Rough figures, taken from calculations and perturbed at random.

The approximate r²SCAN functional places the free energy of grain boundary segregation for the Be impurity in Ti at T = 500 K at about -0.50 eV.
The value we adopt for the approximate r²SCAN free energy of grain boundary segregation of the Cd impurity in Ta at T = 550 K is about -0.49 eV.
The approximate r²SCAN functional places the free energy of grain boundary segregation for the Cl impurity in Ni at T = 750 K at about -1.07 eV.
Method: approximate r²SCAN; property: free energy of grain boundary segregation; structure: Ag in Al at 450 K; value: -0.3 eV.
The approximate r²SCAN free energy of grain boundary segregation for vanadium in Ag at 600 K is 0.20 eV.
For Au in Ir at 800 K, we find the approximate r²SCAN free energy of grain boundary segregation to be about -0.55 eV.
The entry for the Fe impurity in Mo at T = 800 K records the approximate r²SCAN free energy of grain boundary segregation as about -0.69 eV.
